Surrogate-model predictions

HfO2 (Pca21), Fe_i^+3, polar orthorhombic | ML-estimated r2SCAN | rate-limiting migration barrier 2.87 eV
4H-SiC, 1NN complex of substitutional P on the Si site with a vacant Si site | ML-HSE06 (remark: shallow levels aren't counted) | 0/-1 level relative to the VBM 1.85 eV
ZrO2 (P42/nmc), interstitial sulfur diffusion, tetragonal, charge +2 | ML-estimated r2SCAN | hopping barrier for long-range diffusion 1.5 eV
alpha-Al2O3 (R-3c), first-neighbour pair formed by Be occupying one Al site and the Ca_Al substitutional defect | estimated HSE06 | binding energy of the pair in charge state +2 0.88 eV
quartz (SiO2) (P3221), complex of lithium in place of one silicon atom and interstitial sodium | ML-HSE06 | association energy for Li_Si(-2) + Na_i(+1) → Li_Si–Na_i(-1) 3.13 eV
Hf0.5Zr0.5O2 in hafnia's polar orthorhombic form, with Hf and Zr in alternate (001) planes, substitutional N on the O site and substitutional K on the Zr site side by side | ML-predicted HSE06 (remark: shallow levels aren't counted) | transition level for +1/0 relative to the VBM 2.03 eV
HfSiO4 (I41/amd), migration of interstitial aluminum, zircon-type, charge -1 | ML-r2SCAN | migration barrier 0.96 eV
aluminum nitride, migration of the vanadium interstitial, +1 charge state | surrogate DFT-HSE06 | migration barrier 2.41 eV
zinc-blende InP, As on P's site next to interstitial K | ML-predicted HSE06 | energy released by the reaction As_P(0) + K_i(+1) → As_P–K_i(+1) 0.03 eV
hexagonal La2O3, F_O-Cr_i pair | ML-predicted HSE06 (remark: shallow levels aren't counted) | +1/0 thermodynamic level (from VBM) 4.51 eV
SnO2, interstitial Si in the +2 charge state, rutile | estimated r2SCAN | migration barrier 1.09 eV
zinc-blende GaAs, complex of a single Sn atom replacing Ga and Cl at a site normally held by As at nearest-neighbour separation | ML-estimated HSE06 | complex binding energy for total charge +3 -0.79 eV
BAs, Pt atom at an interstitial site [+1], zinc-blende | surrogate r2SCAN | kinetic barrier to long-range diffusion 1.15 eV
zinc-blende GaP (F-43m), Cd at a Ga site paired with a Ti_Ga substitution | estimated HSE06 | fixed-charge binding energy (q = -1) 0.11 eV
diamond cubic Si, Al on Si's site next to a vacancy of Si | ML-HSE06 | binding energy of the pair in charge state 0 1.61 eV
rutile GeO2, nearest-neighbor pair of a F atom at an interstitial site and a N atom occupying an O site | estimated HSE06 (remark: shallow levels aren't counted) | energy of the +1/0 transition below the conduction band bottom 2.57 eV
h-BN (P63/mmc), single O atom replacing N adjacent to Ti occupying one B site | estimated HSE06 | Fermi-level-dependent binding energy at the valence band's top -0.59 eV
wurtzite GaN, single Ga interstitial adjacent to the Ni interstitial | ML-estimated HSE06 | binding energy in the neutral charge state 0.76 eV
AlAs (F-43m), -1 state of vacancy-assisted Re on Al sites (with V_Al), zinc-blende | estimated r2SCAN | diffusion barrier 2.3 eV